Estimated by a model fitted to DFT

4H-SiC, nitrogen at an interstitial site paired with cobalt at an interstitial site by surrogate HSE06 → complex binding energy ((Co_i–N_i)^•• from Co_i^• + N_i^•, isolated defects minus complex) 0.82 eV
2H-WS2 (P63/mmc), silicon dopant on a tungsten site paired with a potassium dopant on a tungsten site by ML-HSE06 → complex binding energy ((K_W–Si_W)′′′ from K_W′ + Si_W′′, isolated defects minus complex) 0.64 eV